* Ca2O4Si (space group Pnma, No. 62), (100)-oriented surface: ML-RPBE ΔE_H (RPBE) 1.3 eV
* CoSeSn (space group F-43m, No. 216), (110)-oriented surface: an ML model of the study of adsorption in HSE06+D4 (starting from r²SCAN+rVV10's structures) energy of adsorption of hydrogen from D4-corrected HSE06 -0.4 eV
* OsZn (space group P4/mmm, No. 123), (101)-oriented surface: ML-RPBE ΔE_H (RPBE) -0.5 eV
* Ag2BaGaPd9Te (space group C2/m, No. 12), (001)-oriented surface: ML-RPBE ΔE_H (RPBE) -0.4 eV